film of trigonal SnS$_2$(0001) on hexagonal Al$_5$C$_3$N(0001) by ML-r²SCAN+rVV10 (remark: this method failed a lab check) -> work of separation 0.46 J/m²
film of cubic CdSe(100) on monoclinic CuNbO$_3$(110) by ML-r²SCAN+rVV10 (remark: this method failed a lab check) -> work of separation 0.64 J/m²
film of antiferroelectric PbZrO$_3$(100) on cubic Si(111), lattice match 2 by ML-r²SCAN+rVV10 (remark: this method failed a lab check) -> work of separation 1.37 J/m²
film of cubic PbS(111) on orthorhombic TlF$_3$(010) by ML-r²SCAN+rVV10 (remark: this method failed a lab check) -> work of separation 0.82 J/m²
film of B1 LiF(100) on orthorhombic NiGe(001) by ML-r²SCAN+rVV10 (remark: this method failed a lab check) -> work of separation 0.38 J/m²
film of rhombohedral MgCN$_2$(01$\bar{1}$2) on tetragonal Sr$_3$Ti$_2$O$_7$(001) by ML-r²SCAN+rVV10 (remark: this method failed a lab check) -> work of separation 0.64 J/m²
film of cubic Mg$_2$Sn(111) on fcc Cu(111) by ML-r²SCAN+rVV10 (remark: this method failed a lab check) -> work of separation 1.67 J/m²
film of orthorhombic MoO$_3$(100) on tetragonal TiAlN$_2$(001) [rock salt (100)] by ML-r²SCAN+rVV10 (remark: this method failed a lab check) -> work of separation 2.64 J/m²
Immm Nb3B4(101) on Amm2 KNbO3(010) by ML-r²SCAN+rVV10 (remark: this method failed a lab check) -> work of separation 1.92 J/m²
C2/m Ni3Sn4(001) on P63mc InN(0001)A by ML-r²SCAN+rVV10 (remark: this method failed a lab check) -> work of separation 2.29 J/m²
Fm-3m CoSi2(110) on I-42d ZnGeP2(101) by ML-r²SCAN+rVV10 (remark: this method failed a lab check) -> work of separation 1.78 J/m²
I-4 Ni3P(110) on Pna21 MgSiN2(010) by ML-r²SCAN+rVV10 (remark: this method failed a lab check) -> work of separation 1.92 J/m²
P63/mmc Cr2AlC(0001) on R-3m BaSiF6(11-20) by ML-r²SCAN+rVV10 (remark: this method failed a lab check) -> work of separation 0.56 J/m²
film of tetragonal TlInSe$_2$(110) on cubic CaF$_2$(111), lattice match 2 by ML-r²SCAN+rVV10 (remark: this method failed a lab check) -> work of separation 0.21 J/m²
film of hexagonal WSe$_2$(0001) on trirutile-type Bi$_2$MgO$_6$(100) by ML-r²SCAN+rVV10 (remark: this method failed a lab check) -> work of separation 0.49 J/m²
film of orthorhombic K$_2$PtS$_2$(011) on cubic NbN(100) by ML-r²SCAN+rVV10 (remark: this method failed a lab check) -> work of separation 0.61 J/m²